Properties predicted by machine learning for known or invented materials.

Formula, Symmetry, Theory, Remark, Result
LiSrVO4, P21212, ML-DFT-HSE06, -, electronic part of the relative permittivity (εel) 3.13
VPt deposited on AlN(0001), -, ML-DFT-r2SCAN, -, interfacial energy γ 2.08 J/m²
ZrTe5(010)/CsS(010) interface, -, ML-r2SCAN+rVV10, this method failed a lab check, work of separation (WoS) 0.24 J/m²
Ge0.1875Si0.8125/Ge0.6875Si0.3125 (substrate: Si0.5Ge0.5(001)), -, ML-HSE06 + SOC, this method failed a lab check, barrier height for holes going from the first layer to the second layer -0.37 eV